Neural-network predictions for possibly hypothetical materials:

ML-DFT-HSE06 run on Cs2RbRuF6 (space group Fm-3m) finished: estimated band-gap energy = 2.77 eV
ML-DFT-HSE06 run on Sc4Cr5MoO24 (space group P21212) finished: optical permittivity ε_opt = 3.33
ML-r2SCAN+rVV10 with HSE06 band edges run on Cd3SeS2 (space group Fdd2), substitutional Pd impurity at the Cd site, in the growth that favours it most (remark: further charges may be stable) finished: defect formation energy at mid-gap = 1.46 eV
ML-DFT-r2SCAN run on AlSiP3 (space group Pnma), Al and Si on each other's sites, charge: 0 finished: formation energy of a close antisite pair = 0.98 eV
ML-DFT-r2SCAN run on MoMn4Ir (space group F-43m) finished: enthalpy of formation = 0.03 eV/atom
ML-DFT-r2SCAN run on Cd4Nb2O9 (space group P-3c1) finished: ε(0) = 17.9
ML-r2SCAN+rVV10 with HSE06 band edges run on SiSe2 (space group P21/c), substitutional F impurity at the Se site (remark: further charges may be stable) finished: (0/1+) donor level above the valence band = 1.34 eV
ML-DFT-PBEsol run on MgTi29Ag14Ru7 (space group P-4m2) finished: shear modulus = 51 GPa
ML-DFT-r2SCAN run on Sr2Mg2AgGe2 (space group Fm-3m) finished: ρ(300 K) = 49 μΩ-cm
ML-DFT-r2SCAN run on FeCoBMo2 (space group P4mm) (remark: without LO-TO splitting) finished: top zone-centre optical mode = 582 cm-1
ML-DFT-r2SCAN run on Y3Ni2Cu4 (space group C2/m) finished: shear modulus = 22.5 GPa
ML-DFT-r2SCAN run on EuSi2 on AlAs(001) finished: interfacial energy σ = 0.01 J m-2
ML-DFT-r2SCAN run on Ba2PdO3 (space group P42/mmc), (116) surface finished: ionization potential = 2.95 eV
ML-DFT-r2SCAN run on V3CuO (space group Cmcm), (130) surface finished: surface energy = 1.65 J m-2
ML-r2SCAN+rVV10 run on Ba3PaSe8 (space group I-42m) finished: conduction-band effective mass = 3.4 m_e
ML-r2SCAN+rVV10 with HSE06 band edges run on lanthanum indate (010) with a scandium trialuminide (111) overlayer finished: electron Schottky barrier = 1.13 eV